Machine-learning estimates, not calculations

[ML-estimated r2SCAN] Al2O3 (C2/m), 0 state of W atom at an interstitial site, θ-phase: energy barrier for diffusion (excluding formation) = 0.82 eV
[ML-HSE06 hybrid DFT] β-Si3N4 (P63/m), interstitial Na next to interstitial vanadium (V, which isn't a vacancy): E_b (energy released on pairing) for Na_i⁻¹ + vanadium_i⁻¹ → (Na_i–vanadium_i)⁻² = 0.87 eV
[ML-estimated HSE06] diamond, N atom at an interstitial site beside N on the C site (remark: shallow levels aren't counted): +1/0 thermodynamic level (from VBM) = 0.99 eV
[ML-predicted HSE06] monoclinic Ga2O3, K occupying one Ga site and a single Ga vacancy on neighbouring sites: complex binding energy for total charge -2 = 1.89 eV
[estimated HSE06] baddeleyite-type HfO2, Sr on Hf's site next to interstitial Cr: binding energy for Sr_Hf(-2) + Cr_i(-1) → Sr_Hf–Cr_i(-3) = -0.07 eV
[ML-estimated r2SCAN] 4H-SiC, S in interstitial configuration [+1]: activation energy for migration = 1.91 eV
[ML-predicted HSE06] quartz (SiO2) (P3221), nearest-neighbour configuration of one H atom in an interstitial position and the Cu interstitial (remark: shallow levels aren't counted): +2/0 level, VBM-referenced = 3.42 eV
[estimated HSE06] monoclinic ZrO2 (P21/c), Ba_Zr-C_O pair (remark: shallow levels aren't counted): ε(+6/+4) referenced to the valence band edge = 0.6 eV